compound  theory  specific interface energy γ_i [J m⁻²]
HfB2 on InGaAs2(001)  ML-r2SCAN  1.78
InAlP2(110)/ScAg4 interface  ML-r2SCAN  0.23
Si(111)/CuGa2 interface, with Sb segregation  ML-r2SCAN  0.65
TaB2 on Ga2AsP(001)  ML-r2SCAN  1.21